According to ML-r2SCAN+rVV10, lanthanum oxyorthosilicate (010) covered by Sr2Ru3O10 (100) (remark: this method failed a lab check) has a separation work of 1.01 J/m2. According to ML-PBEsol + spin-orbit coupling, Ni3 Ti5 in R-3m has a resistivity ρ at 300 K of 116 μΩ cm. At the ML-DFT-r2SCAN level, Cu1 Ta4 Zn3 in P4/mmm shows a plasma frequency of 4.85 eV. At the ML-DFT-HSE06 level, Cl1 Fe1 O6 Pr1 in P312 (remark: 4f levels left out) shows a predicted bandgap of 1.79 eV. At the ML-DFT-HSE06 level, Ca2 Ge2 Mg1 O7 in P-42_1m shows an electronic dielectric constant of 2.81. According to ML-r2SCAN+rVV10, Pt(111) on Mo2C(111) (ζ-Fe2N structure) (remark: this method failed a lab check) has an ideal work of separation (W_sep) of 4.08 J/m2. According to ML-DFT-r2SCAN, Cr3 Pt4 Rh7 Ti1 in P2_1/m has a resistivity ρ at 300 K of 40.3 μΩ cm. According to ML-r2SCAN+rVV10, the brookite-structured titanium dioxide (110)/nickel monoaluminide (110) interface (remark: this method failed a lab check) has an ideal work of separation (W_sep) of 0.95 J/m2. At the ML-DFT-r2SCAN level, Ca1 Dy14 S24 Sn1 in R3 shows an electron effective mass m* of 1.18 m0. According to ML-r2SCAN+rVV10, AgMgGaS3 in C222 has a B0 of 66 GPa. According to ML-DFT-r2SCAN, a-MgO–SiO2–Al2O3 (57.8 mol% MgO, 35.3 mol% SiO2, 7 mol% Al2O3) (remark: a learned potential made the glass) has a predicted E_gap (incl. tail states) of 4.10 eV. At the ML-r2SCAN+rVV10 level, a-Ga20Ge23Se57 (at.%) (remark: a learned potential made the glass) shows a dens. of 4.71 g/cm^3. At the ML-DFT-r2SCAN level, As1 Bi4 Mn3 in P-3m1 shows a formation energy of -0.07 eV atom⁻¹. According to ML-DFT-r2SCAN, Ba1 Mn2 Sb2 in I4/mmm has a r2SCAN high-frequency relative permittivity of 12.4. At the ML-DFT-r2SCAN level, As3 In3 Se1 Zn1 in R3m shows a B0 of 57 GPa. According to ML-r2SCAN+rVV10 with HSE06 band edges, Zn(0001) on Sn-ended CaSnO3(010) (orthorhombic perovskite structure) has a ΦBn of 1.14 eV. According to ML-DFT-r2SCAN, Ag3 Ca3 F21 Ti1 Zr2 in Pnma has an electron effective mass m* of 24.0 m0. At the ML-r2SCAN+U+rVV10 level, Br6 Li2 Mo1 in R-3 shows a predicted bandgap of 0.58 eV. At the ML-RPBE level, the (10-10) surface of MnSn5Ge3 in P63/mcm shows a ΔE_H (RPBE) of 0.19 eV. At the ML-r2SCAN+rVV10 level, hexagonal copper aluminum oxide (11-20) covered by MgPSe3 (0001) (remark: this method failed a lab check) shows a separation work of 0.39 J/m2. At the ML-r2SCAN+U and HSE06 level, O13 P4 Y2 in C222_1 shows an electronic dielectric constant of 2.53. At the ML-DFT-r2SCAN level, the (11-21) face of Ac1 I2 In1 Mg2 O12 in P321 shows an ionization potential (IP) of 6.38 eV. At the ML-r2SCAN+rVV10 level, a neutral missing Sc atom (VSc) in Sc3 Se4 in I-43d (Sc-rich) shows a defect formation enthalpy ΔHf of 0.45 eV. According to ML-r2SCAN+rVV10, a-ZrO2–ZnO–GeO2 (45 mol% ZrO2, 28 mol% ZnO, 27 mol% GeO2) (remark: a learned potential made the glass) has a tensile modulus of 107 GPa.